Surrogate-model predictions

We ran ML-r2SCAN+rVV10 on the YMg (100)/HoRh (100) interface and found that its work of separation is 3.5 J/m².
When the zinc telluride (100)/ScPdSb (110) interface is calculated with ML-r2SCAN+rVV10, the work of separation is 0.93 J/m².
We ran ML-r2SCAN+rVV10 on the barium hydride (100)/perovskite calcium stannate (010) interface and found that its work of separation is 2.15 J/m².
We ran ML-r2SCAN+rVV10 on I-4 Cu2ZnGeTe4(001) on Pm-3m SrTiO3(100) and found that its work of separation is 0.92 J/m².
We ran ML-r2SCAN+rVV10 on the scandium diboride (11-20)/hafnium diboride (10-11) interface and found that its work of separation is 3.7 J/m².
When the Ti2AlC (0001)/Ba5Sb4 (201) interface is calculated with ML-r2SCAN+rVV10 (remark: this method failed a lab check: work of separation), the work of separation is 1.9 J/m².
When a film of aluminum (001) on B-ended niobium diboride (0001) is calculated with ML-r2SCAN+rVV10 (remark: this method has passed no lab check, and failed one on pairs that react), the work of separation is 2.75 J/m².
We ran ML-r2SCAN+rVV10 on the ytterbium (111)/RbLuO2 (10-14) interface (remark: this method failed a lab check: work of separation) and found that its work of separation is 0.78 J/m².
We ran ML-r2SCAN+rVV10 on a film of cobalt aluminide (110) on strontium orthotitanate (001) (remark: this method failed a lab check: a work of adhesion's change between two substrates) and found that its work of separation is 0.94 J/m².
When the niobium tetratelluride (100)/Nb3S4 (10-10) interface is calculated with ML-r2SCAN+rVV10, the work of separation is 1.12 J/m².
When the gold (111)/V6C5 (0001) interface is calculated with ML-r2SCAN+rVV10, the work of separation is 3.12 J/m².
We ran ML-r2SCAN+rVV10 on the barium zinc fluoride (010)/scandium fluoride (110) interface and found that its work of separation is 0.81 J/m².
When Pnma SrHfO3(010) on P-3m1 PtS2(0001) is calculated with ML-r2SCAN+rVV10, the work of separation is 0.59 J/m².
When the boron phosphide (110)/lanthanum gallate (001) interface is calculated with ML-r2SCAN+rVV10, the work of separation is 1.66 J/m².
When the PrCd (110)/tin dioxide (110) interface is calculated with ML-r2SCAN+rVV10 (remark: this method failed a lab check: work of separation), the work of separation is 2.63 J/m².
When P-6m2 ZrTe(10-10) on Ima2 Sr2In2O5(100) is calculated with ML-r2SCAN+rVV10 (remark: this method failed a lab check: work of separation), the work of separation is 0.88 J/m².